Surrogate-model predictions for possibly hypothetical materials.

ML-hybrid DFT (HSE06) run on triclinic Ca16O31P8 [P1] finished: predicted bandgap energy = 4.02 eV
ML-hybrid DFT (HSE06) run on AlSiSbO6 [P42nm] finished: predicted bandgap energy = 4.79 eV
ML-hybrid DFT (HSE06) run on F14H20Se2 [P-1] finished: predicted bandgap energy = 4.87 eV
ML-hybrid DFT (HSE06) run on hexagonal C3GaNSi3 [P6_3mc] finished: predicted bandgap energy = 3.24 eV
ML-DD-r²SCANH with spin-orbit coupling run on orthorhombic CaO6SnTi2 [Pmn2_1] finished: predicted bandgap energy = 2.61 eV
ML-hybrid DFT (HSE06) run on monoclinic AgZn [C2/m] finished: predicted bandgap energy = 0.00 eV
ML-hybrid DFT (HSE06) run on monoclinic Bi3IS8Si2 [C2/c] finished: predicted bandgap energy = 2.52 eV
ML-hybrid DFT (HSE06) run on monoclinic C11H10Br2N4 [C2/c] finished: predicted bandgap energy = 3.92 eV
ML-hybrid DFT (HSE06) run on cubic BaCuF12Li7 [Fm-3m] finished: predicted bandgap energy = 3.94 eV
ML-hybrid DFT (HSE06) run on triclinic C12H11BrO4S [P-1] finished: predicted bandgap energy = 4.06 eV
ML-hybrid DFT (HSE06) run on triclinic Cu7La8O19 [P-1] finished: predicted bandgap energy = 2.61 eV
ML-GW (G0W0@r²SCAN) run on rhombohedral O3SiV [R-3c] finished: predicted bandgap energy = 3.58 eV
ML-hybrid DFT (HSE06) run on trigonal CoMnO11Tl2Zr4 [P-3] finished: predicted bandgap energy = 3.11 eV
ML-hybrid DFT (HSE06) run on Ba2HfRuO6 [Fm-3m] finished: predicted bandgap energy = 1.11 eV
ML-DD-RSH-CAM run on La12Al3GaO24 [Cmc21] finished: predicted bandgap energy = 6.80 eV
ML-hybrid DFT (HSE06) run on monoclinic AlHf2O9Rb8 [P2/c] finished: predicted bandgap energy = 0.06 eV